Estimates for ideal, clean interfaces

Pnma TiSi(001) on I-42d CuInS2(101) was studied in ML-predicted r²SCAN+rVV10 (remark: this method failed a lab check: work of separation), where its work of separation equals 1.5 J/m².
Within ML-predicted r²SCAN+rVV10, CuTe (001) [Pmmn] grown on VN (100) [Fm-3m] is found to have a work of separation of 0.6 J/m².
Within ML-predicted r²SCAN+rVV10, P63/mmc WS2(0001) on Pmc21 ScAlN2(110) [wurtzite (10-10)] is found to have a work of separation of 0.6 J/m².
F-43m SiC(110) on Ia-3 Gd2O3(110) was studied in ML-predicted r²SCAN+rVV10, where its work of separation equals 1.8 J/m².
Within ML-predicted r²SCAN+rVV10, YZn (100) [Pm-3m] grown on Mo2N (001) [I4_1/amd] is found to have a work of separation of 2.9 J/m².
Within ML-predicted r²SCAN+rVV10, Ga2O3 (0001) [R-3c] grown on Cs2TeBr6 (111) [Fm-3m] is found to have a work of separation of 0.4 J/m².
Within ML-predicted r²SCAN+rVV10, Sb(0001) on PbWO4(001) (scheelite structure) (remark: this method failed a lab check: a work of adhesion's change between two substrates) is found to have a work of separation of 0.3 J/m².
GeTe (11-20) [R3m] grown on Bi2O2Te (103) [I4/mmm] was studied in ML-predicted r²SCAN+rVV10, where its work of separation equals 0.6 J/m².
MgSiAs2 (110) [I-42d] grown on RbPrSe2 (10-11) [R-3m] was studied in ML-predicted r²SCAN+rVV10, where its work of separation equals 0.4 J/m².
CoPt (100) [P4/mmm] grown on Th3Sb4 (110) [I-43d] was studied in ML-predicted r²SCAN+rVV10 (remark: this method failed a lab check: work of separation), where its work of separation equals 3.2 J/m².
P21/m Ir4Si5(100) on R-3 BaSnF6(11-20) was studied in ML-predicted r²SCAN+rVV10 (remark: this method failed a lab check: work of separation), where its work of separation equals 0.5 J/m².
Al4C3 (0001) [R-3m] grown on Ba3As2O8 (0001) [R-3m] was studied in ML-predicted r²SCAN+rVV10, where its work of separation equals 0.5 J/m².